# Learned estimates of DFT results for known or invented materials (not calculations)

ML-r²SCAN+U predicts that NiH2As2O7 [C2/c, no. 15] has a m*_DOS,h of 8.9 m_e.
ML-r²SCAN predicts that CuZnTeS [R3m, no. 160] has an Im ε_inter at ħω = 1 eV of 9.2.
ML-r²SCAN predicts that Sc3TiSn2N2 [I4/mmm] has an estimated band-gap energy (incl. SOC) of 0.00 eV.
ML-HSE06 with spin–orbit coupling gives In0.25Ga0.75Sb/AlAs0.25Sb0.75 on InP(110) an estimated band gap Eg of In0.25Ga0.75Sb of 0.342 eV.